{"formula": "La5ZrZn4", "sg": "P4/mmm", "xc": "ML-r2SCAN meta-GGA", "width of hyperbolic range [eV]": 0.000}
{"formula": "ZrNiGa5", "sg": "P4/mmm", "xc": "ML-r2SCAN meta-GGA", "width of hyperbolic range [eV]": 0.000}
{"formula": "SrScB2", "sg": "Pnma", "xc": "ML-r2SCAN meta-GGA", "width of hyperbolic range [eV]": 0.000}
{"formula": "Sr2Au3Zn4Al", "sg": "P-4m2", "xc": "ML-r2SCAN meta-GGA", "width of hyperbolic range [eV]": 0.000}